Estimates, from a fitted model

compound | ML-estimated bulk modulus B [gigapascals]
Mn₃TlS₃ 40.5
Tc₄Mn 258
Ca2ZnRuO6 155
GaYS₃ 55
ZnAu2Br4N4 11.4
TaFe₁.₁₂Pt₀.₀₂Te₃ 34.8
Sc₃Os 93
AlCa₃KS₅ 45.4
ZnH2WO5 57
K2V5O13 45.8
Pt₅Co 261
P₆CoH₉C₃ (R-3) 14.0
As₂Pd₃S₈ 18.3
Rh₀.₈Pd₀.₂ 250
GdV3O9 (C2/c) 74
sodium aurate 67
ScHf₃Li₅Te₉O₂₈ 46.5
KDyTe2 30.0
K2As2IrO8 (P21/c) 41.7
SmGa 63
WSn 153
CdK₂Cl₄ 18.8
AgCo₄F₁₀ 91
CdCS₃ 34.4
SrGeCO4 61
CdBr 21.2
FeMgO₂ 153
MnCaH₉ 35.7
NdAl₀.₃Ga₀.₇O₃ 181
BaSrC₂O₆ (P2₁/m) 54
Mo3O8 40.7
Cd0.425Fe0.425CoBi 79